{"compound": "triclinic Cr₂Sr₂O₇", "space_group": "P-1", "method": "ML-r²SCAN+U", "average electron effective mass [mₑ]": 9.5}
{"compound": "monoclinic ordered LaIn₀.₅Ga₀.₅O₃", "space_group": "P2₁/c", "method": "ML-r2SCAN", "average electron effective mass [mₑ]": 0.47}
{"compound": "monoclinic Al₂Cs₂SiS₆", "space_group": "C2/m", "method": "ML-r2SCAN", "average electron effective mass [mₑ]": 0.81}
{"compound": "monoclinic AlAgTeSe", "space_group": "Cc", "method": "ML-r²SCAN+rVV10", "average electron effective mass [mₑ]": 0.161}
{"compound": "triclinic W₇TiO₁₂", "space_group": "P1", "method": "ML-r²SCAN+U", "average electron effective mass [mₑ]": 7.5}
{"compound": "Co3RhSn3Ge3Te6", "space_group": "R-3", "method": "ML-r2SCAN", "average electron effective mass [mₑ]": 1.13}
{"compound": "orthorhombic ordered MnI₁.₅Cl₀.₅", "space_group": "Pmm2", "method": "ML-r²SCAN+rVV10", "average electron effective mass [mₑ]": 1.39}
{"compound": "monoclinic Ga₂Si₂O₇", "space_group": "P2₁/c", "method": "ML-HSE06 with spin-orbit coupling where it matters, over all directions", "average electron effective mass [mₑ]": 0.42}
{"compound": "triclinic ZnPbBP₂O₉", "space_group": "P-1", "method": "ML-r2SCAN", "average electron effective mass [mₑ]": 6.0}
{"compound": "Co2TaAsO6", "space_group": "C2221", "method": "ML-r²SCAN+U", "average electron effective mass [mₑ]": 2.40}
{"compound": "monoclinic V₃LaO₆", "space_group": "P2₁/c", "method": "ML-r²SCAN+U", "average electron effective mass [mₑ]": 12.3}
{"compound": "C6H4F3CsN2O3", "space_group": "P21/m", "method": "ML-r²SCAN+rVV10", "average electron effective mass [mₑ]": 6.1}
{"compound": "GdAl3(BO3)4", "space_group": "C2", "method": "ML-r2SCAN", "average electron effective mass [mₑ]": 38}
{"compound": "monoclinic AgNdP₄O₁₂", "space_group": "P2₁/c", "method": "ML-r2SCAN", "average electron effective mass [mₑ]": 0.59}
{"compound": "Tl2BrCl", "space_group": "Cmc21", "method": "ML-r²SCAN+rVV10", "average electron effective mass [mₑ]": 0.48}
{"compound": "monoclinic CrMg₃N₄", "space_group": "P2₁/c", "method": "ML-r2SCAN", "average electron effective mass [mₑ]": 2.9}
{"compound": "hexagonal AuLu₃GeSe₇", "space_group": "P6₃", "method": "ML-r²SCAN+rVV10", "average electron effective mass [mₑ]": 0.44}
{"compound": "trigonal Cd₂YAsSe₂", "space_group": "P-3m1", "method": "ML-r²SCAN+rVV10", "average electron effective mass [mₑ]": 0.247}
{"compound": "monoclinic WNiO₄", "space_group": "C2/m", "method": "ML-HSE06", "average electron effective mass [mₑ]": 2.9}
{"compound": "cubic Np₃CdAg₄O₁₂", "space_group": "Im-3m", "method": "ML-r2SCAN", "average electron effective mass [mₑ]": 2.8}
{"compound": "monoclinic VAg₂F₇", "space_group": "C2/c", "method": "ML-r2SCAN", "average electron effective mass [mₑ]": 11.0}
{"compound": "Cu3B7O13Br", "space_group": "F-43c", "method": "ML-r²SCAN+U", "average electron effective mass [mₑ]": 19.4}
{"compound": "Pr3SiO5(AsO4)", "space_group": "P21/c", "method": "ML-r2SCAN", "average electron effective mass [mₑ]": 0.62}
{"compound": "orthorhombic MgSeO₃", "space_group": "Pnma", "method": "ML-r²SCAN+rVV10", "average electron effective mass [mₑ]": 1.44}